Estimates, from a fitted model

# ML-estimated formation enthalpy [eV/at.]; ML-estimated bulk modulus K [GPa]; ML-estimated linear thermal expansion coefficient [10⁻⁶ K⁻¹]
ErBrO, -3.28 44.9 16.7
ZnP, -0.30 80 10.7
NbC₀.₉₉N₀.₀₁, -0.73 301 7.5
Rh₂Al, -0.68 210 10.4
Er₂Sb, -0.97 71 12.5
Si₁.₁₁Sc₀.₈₉O₃, -3.42 158 4.6
HfAl₁.₈Zn₁.₂, -0.44 108 12.9
NdBrO₄, -1.55 66 25.2
SbN₂, 0.51 66 12.0
SnTe₂ (tin ditelluride), -0.21 29.0 14.6
Li₂NaLuCl₆, -2.30 24.5 31.2
Na2H2SO5 (P21), -1.72 31.4 26.1
N₃Cu₄, 0.42 111 14.0
F₆K₂Sn, -2.98 26.3 28.7
TbZrO₂, -3.14 166 9.3
As3Pt, -0.41 147 8.4
TiCl₃O₉, -0.55 19.1 35.8
Ba3GaO4I, -2.71 58 16.2
Sr₂CoTeS₆, -1.12 42.7 15.9
In₂Sn₂O₇, -1.91 202 8.6
K₃MgSiAsO₇, -2.45 63 16.4
C₄P₂O₁₃, -1.75 19.5 26.1
KLiGdF5, -3.75 49.7 22.1
CaPt₃, -0.68 166 11.3
TiO₃ (R3̄, no. 148), -2.49 81 13.8
CeHO, -2.44 88 13.2
Si₅Ni, -0.12 121 9.5
GaH₉C₃VOCl₃, -0.58 12.2 25.5
CrZn₅, -0.04 84 18.7
LaSBr (lanthanum sulfobromide), -2.46 48.1 16.8
Sr₃Li₃Sn₂I₃O₁₆, -1.83 63 19.8
Na2GeH6, -0.04 17.0 28.8